# Learned estimates of DFT results

We ran ML-r2SCAN+rVV10 on non-crystalline 53.8Al2O3-33.8ZnO-12.3SrO (mol%) (remark: a learned potential made the glass) and found that its mass density is 3.7 g/cc. We ran ML-r2SCAN+rVV10 on non-crystalline 48.9SiO2-44.7HfO2-6.4Al2O3 (mol%) (remark: a learned potential made the glass) and found that its mass density is 5.2 g/cc. When non-crystalline 25.2Al2O3-37.4SiO2-18.7K2O-18.7SrO (mol%) is calculated with ML-r2SCAN+rVV10 (remark: a learned potential made the glass), the mass density is 2.7 g/cc. We ran ML-r2SCAN+rVV10 on non-crystalline 65.8SiO2-29.5Al2O3-4.7P2O5 (mol%) (remark: a learned potential made the glass) and found that its mass density is 2.5 g/cc. When SiBaLaOxNy glass (Si:Ba:La = 53:27:20, O:N = 50:50) is calculated with ML-r2SCAN+rVV10 (remark: a learned potential made the glass), the mass density is 4.6 g/cc. We ran ML-r2SCAN+rVV10 on non-crystalline Ge24Sn4Te52Se20 (remark: a learned potential made the glass) and found that its mass density is 5.2 g/cc. We ran ML-r2SCAN+rVV10 on non-crystalline 32.4La2O3-52.9ZnO-11.8Al2O3-2.9Y2O3 (mol%) (remark: a learned potential made the glass) and found that its mass density is 5.6 g/cc. When amorphous Mo75Ta7Nb18 is calculated with ML-r2SCAN (remark: a learned potential made the glass), the mass density is 10.1 g/cc. When a-Co55B23Zr10Fe12 is calculated with ML-r2SCAN (remark: a learned potential made the glass), the mass density is 7.8 g/cc. When non-crystalline 59Ta2O5-30Bi2O3-11Ga2O3 (mol%) is calculated with ML-r2SCAN+rVV10 (remark: a learned potential made the glass), the mass density is 7.8 g/cc. When amorphous Sn49Ga33Zn18 oxide is calculated with ML-r2SCAN+rVV10 (remark: a learned potential made the glass), the mass density is 6.1 g/cc. We ran ML-r2SCAN+rVV10 on non-crystalline 78.1HfO2-15ZrO2-7Al2O3 (mol%) (remark: a learned potential made the glass) and found that its mass density is 8.3 g/cc. We ran ML-r2SCAN+rVV10 on non-crystalline 29Al2O3-49ZrO2-21.9HfO2 (mol%) (remark: a learned potential made the glass) and found that its mass density is 5.4 g/cc. When amorphous Zn37B28Sn25Al10 oxide is calculated with ML-r2SCAN+rVV10 (remark: a learned potential made the glass), the mass density is 4.9 g/cc. We ran ML-r2SCAN+rVV10 on non-crystalline Ta0.52Zr0.33B0.15O1.994N0.127 (remark: a learned potential made the glass) and found that its mass density is 6.6 g/cc. When a-Zn14In14Ag7Zr65 is calculated with ML-r2SCAN+rVV10 (remark: a learned potential made the glass), the mass density is 7.0 g/cc. We ran ML-r2SCAN+rVV10 on non-crystalline 69Ta2O5-31Sc2O3 (mol%) (remark: a learned potential made the glass) and found that its mass density is 6.9 g/cc. When amorphous Si68N27Sr5 oxynitride with 39% N is calculated with ML-r2SCAN+rVV10 (remark: a learned potential made the glass), the mass density is 3.2 g/cc. When amorphous Ti51B35Al14 oxide is calculated with ML-r2SCAN+rVV10 (remark: a learned potential made the glass), the mass density is 3.2 g/cc. When non-crystalline 32.5B2O3-58.3SnO2-9.3TeO2 (mol%) is calculated with ML-r2SCAN+rVV10 (remark: a learned potential made the glass), the mass density is 4.6 g/cc. We ran ML-r2SCAN+rVV10 on amorphous Sb30S37Ge33 (remark: a learned potential made the glass) and found that its mass density is 4.5 g/cc. We ran ML-r2SCAN+rVV10 on non-crystalline 98.5HfO2-1.5Y2O3 (mol%) (remark: a learned potential made the glass) and found that its mass density is 9.4 g/cc. When non-crystalline Ge30Sb30Se40 is calculated with ML-r2SCAN+rVV10 (remark: a learned potential made the glass), the mass density is 5.2 g/cc. We ran ML-r2SCAN on non-crystalline Co54Si46 (remark: a learned potential made the glass) and found that its mass density is 6.7 g/cc.